Properties predicted by machine learning for possibly hypothetical materials (not first-principles results).

| Formula | Space group | System | Functional | Remark | Result |
|---|---|---|---|---|---|
| Ca2Cu2US5 | No. 12 | S-site vacancy (V_S) | ML-DD-RSH-CAM | further charges may be stable | transition level above valence band (0/-1) 2.01 eV |
| KCa4(BO3)3 | No. 40 | - | ML-r2SCAN+U | without LO-TO splitting | highest zone-center phonon 1321 cm⁻¹ |
| Rb2CoSiO4 | No. 82 | - | ML-DFT-HSE06 | - | predicted band gap 4.25 eV |
| C19H15N3O2 | P-1 | - | ML-r2SCAN+rVV10 | - | predicted band gap 2.42 eV |
| SrCa7Nb16O32 | Cm | (101) surface, from the bulk band edges | ML-DFT-HSE06 | - | ionization energy 3.57 eV |
| Bi2Ge2O7 | No. 69 | - | ML-DFT-r2SCAN | - | bulk modulus 114 GPa |
| (010)-oriented Ca2Fe3Ge4MoO15 surface | No. 14 | - | ML-DFT-r2SCAN | - | surface energy 0.90 J/m² |
| ScPt2Co4 | P42/mnm | (310) surface | ML-DFT-r2SCAN | - | work function 4.35 eV |
| La2Zr2V5Ga3Os4 | Cm | (110) surface | ML-DFT-r2SCAN | - | surface energy 1.80 J/m² |
| LaUO4 | No. 166 | - | ML-r2SCAN+U | - | hole mass 6.1 m_e |
| Ca2CuSi2 | No. 6 | - | ML-DFT-r2SCAN | - | bulk modulus 62 GPa |
| Ti3Cu5Ni9W | No. 216 | - | ML-DFT-r2SCAN | - | plasma frequency 2.56 eV |
| FeSO4Cl | No. 129 | - | ML-r2SCAN+U | - | hole mass 3.4 m_e |
| a-Zr92P8 | - | - | ML-DFT-r2SCAN | a learned potential made the glass | formation energy -0.13 eV/atom |
| Cr-doped Rh at 750 K | - | - | ML-DFT-r2SCAN | - | free energy of segregation to grain boundaries -0.11 eV |
| melt-quenched amorphous 61.3Al2O3-38.7SrO (mol%) | - | - | ML-r2SCAN+rVV10 | a learned potential made the glass | formation energy -3.26 eV/atom |
| Zr4Pd3HfPb4 | No. 215 | - | ML-DFT-r2SCAN | - | shear modulus 51 GPa |
| V2AlC/ZnSe (001) | - | - | ML-DFT-r2SCAN | - | interface energy 0.49 J/m² |
| (010)-oriented Ba3HfF10 surface | No. 63 | - | ML-DFT-r2SCAN | - | surface energy 0.39 J/m² |
| ZnIn2SnAs4 | No. 121 | As-site vacancy (V_As) | ML-r2SCAN with HSE06 band edges | further charges may be stable | transition level above valence band (+1/0) 0.48 eV |
| TlIn2RuCl10 | No. 2 | - | ML-r2SCAN+rVV10 | - | hole mass 11.9 m_e |
| Sc2TiAuN | P4/mmm | - | ML-DFT-r2SCAN | without LO-TO splitting | highest zone-center phonon 523 cm⁻¹ |
| amorphous As15Se21S55Te9 | - | - | ML-r2SCAN+rVV10 | a learned potential made the glass | formation energy 0.07 eV/atom |
| VIrLi2 | No. 38 | - | ML-DFT-r2SCAN | - | phonon-limited resistivity at 300 K 38.1 μΩ cm |
| Ca12AlGa3As12 | No. 12 | - | ML-r2SCAN+rVV10 | - | hole mass 0.58 m_e |
| Nd2Ta12WAu2C12 | No. 156 | - | ML-DFT-r2SCAN | 4f levels left out | predicted band gap 0.00 eV |
| InB2SbAs2P2 | I41/amd | Sn on Sb's site | ML-DD-RSH-CAM | further charges may be stable | transition level above valence band (+1/0) 0.01 eV |
| CaYZnSbO6 | Pc | - | ML-DFT-r2SCAN | - | mean linear thermal expansion at 300 K 9.1 ppm/K |
| ScSiTaO6 | No. 102 | - | ML-DFT-r2SCAN | without LO-TO splitting | highest zone-center phonon 875 cm⁻¹ |
| In2Si2O7 (110)/CaUO4 (01-12) interface | - | - | ML-r2SCAN+rVV10 with HSE06 band edges | - | valence offset (film less substrate) -0.52 eV |
| CaAgMo2WS7 | No. 36 | Ge dopant on a Mo site (Ge_Mo), optimal growth conditions for forming the defect | ML-r2SCAN with HSE06 band edges | further charges may be stable | formation energy with Fermi level in mid gap 1.68 eV |
| As7LaSi4Ta4O24 | No. 111 | neutral O-site vacancy (V_O), O-rich chemical potentials | ML-DFT-r2SCAN | - | formation energy 4.18 eV |